Properties predicted by machine learning

Compound	Functional	Remark	Adhesion work (no more than twice the surface energy of the metal) [J/m2]
Co(0001) on Ta2Si(112) (CuAl2 structure)	ML-r2SCAN+rVV10	this method failed a lab check	4.32
GaN (10−10)/Sn (100) interface	ML-r2SCAN+rVV10	this method failed a lab check	1.17